Estimates for ideal, clean interfaces

* cubic La(110)/tetragonal CuBSe2(101) interface: ML-predicted r²SCAN+rVV10 (remark: this method failed a lab check: work of separation) work of separation per unit area 2.18 J m-2
* trigonal PtSe2(0001)/cubic AlP(111)A interface: ML-predicted r²SCAN+rVV10 (remark: this method failed a lab check: work of separation) work of separation per unit area 0.74 J m-2
* Pnma MoGe2(100) on I4/mcm Mo2B(101): ML-predicted r²SCAN+rVV10 work of separation per unit area 3.93 J m-2
* tetragonal ZrH2(101)/cubic PbTe(110) interface: ML-predicted r²SCAN+rVV10 (remark: this method failed a lab check: work of separation) work of separation per unit area 0.85 J m-2
* trigonal TiTe2(0001)/hexagonal PtSb(10-10) interface: ML-predicted r²SCAN+rVV10 work of separation per unit area 0.39 J m-2
* Cu3Au-type NbIr3(100)/hexagonal ZrB2(11-20) interface: ML-predicted r²SCAN+rVV10 work of separation per unit area 5.33 J m-2
* ScB2(10−11) with a V(110) overlayer: ML-predicted r²SCAN+rVV10 (remark: this method has passed no lab check, and failed one on pairs that react) interface separation energy 4.02 J m-2
* Li(110) on HfO2(111) (baddeleyite structure): ML-predicted r²SCAN+rVV10 (remark: this method failed a lab check: a work of adhesion's change between two substrates) interface separation energy 1.24 J m-2